Learned estimates of DFT results for real and hypothetical materials:

ML-r2SCAN+rVV10 run on MoSi₂(110)/ML PtSe₂ junction finished: unrelaxed work of separation = 1.13 J/m²
ML-r²SCAN run on GdAuTi2O6 (I4/mmm) finished: shear modulus = 61 GPa
ML-r2SCAN+U run on double perovskite Ca₂CoWO₆ finished: bulk modulus = 157 GPa
an ML model of a learned potential run on a-Al–Si–Y–O–N (18.5 at.% Al, 14.6 at.% Si, 6.3 at.% Y, 49.1 at.% O and 11.5 at.% N) finished: density = 3.22 g/cm³
ML-r2SCAN with HSE06 band edges run on ZrCu₅/diamond(110) (remark: this method failed a lab check) finished: electron barrier = 4.27 eV
ML-HSE06 + spin-orbit coupling run on Hg0.1875Cd0.8125S/In0.3125Al0.6875As on InP(001) (remark: this method failed a lab check) finished: hole barrier from the first layer into the second = -0.95 eV
ML-r²SCAN run on Hf₅CoRh₄ (1 1 2) surface (P4/mmm) finished: work function = 3.92 eV
ML-r2SCAN with HSE06 band edges run on BeBi2B4O10 (P21/c), Mg on Bi's site, in the growth that favours it most (remark: further charges may be stable) finished: formation energy with Fermi level in mid gap = 0.89 eV
ML-r2SCAN+rVV10 run on Sc2La3P2As4 (R-3m) finished: plasma frequency = 2.98 eV
ML-r²SCAN run on GeTi2Se6 (C2/c) (remark: without LO-TO splitting) finished: highest zone-center phonon frequency = 338 cm⁻¹
ML-r²SCAN run on Ti₂W₁₀Re₃Mn (R3̄m) finished: plasma frequency = 3.76 eV
ML-r²SCAN run on Na₂LiAgSe₂ (P1̄) finished: hole mass = 0.94 m_e